amorphous As26Te50Se24 by ML-HSE06 hybrid DFT (remark: a learned potential made the glass) -> estimated band gap excluding tail states 1.47 eV